Estimated by a model fitted to DFT

At the surrogate HSE06 level, a nearest-neighbor pair of substitutional gallium on the silicon sublattice and carbon on the nitrogen site in Si2N2O (Cmc21) shows a stabilization energy of the pair in C_N(0) + Ga_Si(-1) → C_N–Ga_Si(-1) of -0.05 eV.

At the ML-estimated HSE06 level, the 1NN complex of a single F interstitial with the Re_Mo substitutional defect in bulk 2H-MoS2 shows a binding energy (positive if they attract) (between neutral defects) of 1.35 eV.

According to estimated HSE06, Be at a site normally held by Ga adjacent to one Y atom in place of a host Ga atom in zinc-blende GaAs has a neutral binding energy of 0.13 eV.

At the surrogate HSE06 level, Ta at a site normally held by Hf with La substituting for Hf as its nearest neighbour in zircon-type HfSiO4 shows a binding energy at E_F = mid-gap of 0.37 eV.

At the estimated HSE06 level, the Br_O-Cl_O complex in β-Ga2O3 (C2/m) shows a defect-pair binding energy for Br_O(+1) + Cl_O(+1) → Br_O–Cl_O(+2) of -0.29 eV.

At the estimated HSE06 level, a N atom occupying an O site paired with Ta replacing an In atom in bixbyite In2O3 shows an energy released by the reaction N_O(+3) + Ta_In(+2) → N_O–Ta_In(+5) of -1.76 eV.

According to estimated HSE06, Ga at an Al site next to Sn at an Al site in θ-Al2O3 (C2/m) has a binding energy of the neutral pair of -0.01 eV.

At the ML-predicted HSE06 level, a complex of substitutional Na on the Zr sublattice and a Cl_i interstitial in zircon, ZrSiO4 shows a defect-pair binding energy for Na_Zr(0) + Cl_i(+1) → Na_Zr–Cl_i(+1) of 1.97 eV.

At the ML-HSE06 level, the O_Zn-Y_In complex in InGaZnO4 (P2/m) (an ordered alloy) shows an energy gain upon O_Zn(-1) + Y_In(0) → O_Zn–Y_In(-1) of 0.52 eV.

At the ML-predicted HSE06 level, the C vacancy beside In in place of one C atom in 4H-SiC (P63mc) shows a binding energy (positive if they attract) (In_C(-1) + v_C(+1) → In_C–v_C(0)) of 2.64 eV.

According to ML-HSE06, a nearest-neighbor pair of interstitial H and P in place of one Si atom in α-quartz SiO2 has a binding energy associated with P_Si(+1) + H_i(-1) → P_Si–H_i(0) of 2.45 eV.

At the ML-HSE06 level, the P-on-Se substitution immediately neighbouring an interstitial Co atom in 2H-WSe2 (P63/mmc) shows a binding energy (positive if they attract) (Fermi level at the conduction band's bottom) of 0.51 eV.

At the ML-estimated HSE06 level, a nearest-neighbor pair of Ga replacing an In atom and As in place of one In atom in ZB InP shows a binding energy of the complex formed via As_In(+2) + Ga_In(0) → As_In–Ga_In(+2) of 0.01 eV.

According to ML-estimated HSE06, Ge on Ga's site next to Ti on Ga's site in hexagonal GaN has a binding energy, neutral complex from neutral partners of 0.04 eV.

According to ML-estimated HSE06, the 1NN complex of the Te_N substitutional defect with a single W atom replacing Al in wurtzite AlN (P63mc) has a binding energy (positive if they attract) (Te_N(0) + W_Al(-2) → Te_N–W_Al(-2)) of 2.51 eV.

According to ML-HSE06, the Mn_i defect and Zr substituting for Y side by side in cubic Y2O3 (Ia-3) has a binding energy for Zr_Y(+1) + Mn_i(+3) → Zr_Y–Mn_i(+4) of -0.52 eV.